Estimated by a model fitted to DFT

zinc-blende GaAs, Be_Ga-Ta_Ga complex by ML-predicted HSE06 => binding energy (positive if they attract) (Fermi level at mid-gap) 0.48 eV
bulk 2H-WSe2, nearest-neighbour configuration of the N_Se substitutional defect and one S atom in place of a host Se atom by ML-HSE06 => binding energy for all-neutral constituents -0.01 eV
w-AlN, zinc in place of one aluminum atom beside a manganese atom occupying an aluminum site by ML-HSE06 (remark: shallow levels aren't counted) => transition level above valence band (+1/0) 1.1 eV
monoclinic ZrO2, complex of substitutional Cd on the Zr sublattice and an extra, interstitial H atom by surrogate HSE06 => association energy for Cd_Zr(-2) + H_i(-1) → Cd_Zr–H_i(-3) -0.15 eV
2H-WS2, interstitial Fe next to interstitial H by estimated HSE06 => complex binding energy for total charge 0 1.4 eV
zinc-blende GaP, Br(P) diffusing via V(P), q = +1 by estimated HSE06 => activation energy for migration 2.8 eV
Si2N2O (Cmc21), In on Si's site next to a vacancy of O by surrogate HSE06 (remark: shallow levels aren't counted) => ε(+1/-1) above the valence band maximum 2.23 eV
beta-Ga2O3 (C2/m), P in place of one O atom paired with a vacant Ga site by surrogate HSE06 (remark: shallow levels aren't counted) => transition level above valence band (+2/0) 2.75 eV
hcp Ti, Sb_Ti + V_Ti complex by ML-r2SCAN => energy barrier for diffusion (excluding formation) 0.75 eV
diamond-cubic Ge (Fd-3m), Al on the Ge site next to a Fe atom at an interstitial site by ML-predicted HSE06 => binding energy with pair and constituents neutral 1.03 eV
MgO (Fm-3m), La substituting for Mg next to an extra, interstitial C atom by ML-predicted HSE06 => complex binding energy with E_F at the valence band's top -1.82 eV
monoclinic HfO2 (P21/c), first-neighbour pair formed by the Fe interstitial and Ti at a site normally held by Hf by ML-estimated HSE06 => neutral-state association energy 0.66 eV